Estimates for ideal, clean interfaces

## AlTi4N3 (0001) [P63/mmc] grown on Al (111) [Fm-3m]
ML-predicted r2SCAN+rVV10 results
ideal work of separation: 3.98 J m-2

## LaPd3 (100) [Pm-3m] grown on Ag (111) [Fm-3m]
ML-predicted r2SCAN+rVV10 results
ideal work of separation: 2.54 J m-2

## Im-3m W(100) on Pnnm CuSe2(010)
ML-predicted r2SCAN+rVV10 results
ideal work of separation: 3.73 J m-2

## MoSe2 (0001) [P63/mmc] grown on Sb2Te3 (0001) [R-3m]
ML-predicted r2SCAN+rVV10 results
ideal work of separation: 0.28 J m-2

## Pm-3m AuZn(100) on Pm-3m HfRu(110)
ML-predicted r2SCAN+rVV10 results
ideal work of separation: 3.44 J m-2

## Ta2B (001) [I4/mcm] grown on ZnSe (110) [F-43m]
ML-predicted r2SCAN+rVV10 results
remark: this method failed a lab check: work of separation
ideal work of separation: 2.31 J m-2

## Na (110) [Im-3m] grown on Nb3Se4 (11-20) [P63/m]
ML-predicted r2SCAN+rVV10 results
ideal work of separation: 0.9 J m-2

## Rh (100) [Fm-3m] grown on Sn (101) [I41/amd]
ML-predicted r2SCAN+rVV10 results
ideal work of separation: 3.8 J m-2